Surrogate-model predictions for known or invented materials.

## amorphous Cu96Sn4 oxide
ML-r2SCAN+rVV10 results
remark: a learned potential made the glass
formation energy: -1.07 eV/atom

## Sr9In10O30 (strontium indium oxide) in P-1, #2
ML-HSE06 hybrid DFT results
formation energy: -1.83 eV per atom

## a-P-B-Zr-Y-O (cation ratio P:B:Zr:Y = 33:25:25:17)
ML-r2SCAN+rVV10 results
remark: a learned potential made the glass
formation energy: -3.05 eV/atom

## Zn3Sc/a-HfO2 interface
ML-r2SCAN meta-GGA results
remark: a learned potential made the glass
unrelaxed work of separation: 2.52 J/m²

## B1 F1 N2 Sr2 in Pnma, #62, O_F
ML-r2SCAN with HSE06 band edges results
remark: further charges may be stable
transition level above valence band (0/-1): 0.66 eV

## CdSe0.3125S0.6875/GaSb on a (001) Zn0.4375Cd0.5625Se substrate
ML-HSE06+SOC results
remark: this method failed a lab check
electron barrier from the first layer into the second: 0.81 eV

## Au3Zn on Si(001)
ML-r2SCAN meta-GGA results
interface energy: 0.56 J/m²

## intermetallic Mg5AgZn2 in I4/mcm, #140, (101) surface plane
ML-BEEF-vdW, on RPBE's structures results
adsorption energy of H by BEEF-vdW: -0.10 eV

## intermetallic ZnCa3 in I4/m, #87
ML-r2SCAN meta-GGA results
formation energy: -0.09 eV per atom

## LiBeBi in P63mc
ML-HSE06 hybrid DFT results
estimated band gap: 0.93 eV

## GaSb0.25As0.75/In0.375Ga0.625P0.9375Sb0.0625 on a (001) InP substrate
ML-HSE06+SOC results
remark: this method failed a lab check
hole barrier from the first layer into the second: 0.36 eV

## Fm-3m BaS(100) on Fd-3m C(111)
ML-r2SCAN+rVV10 results
remark: this method failed a lab check
work of separation: 1.61 J/m²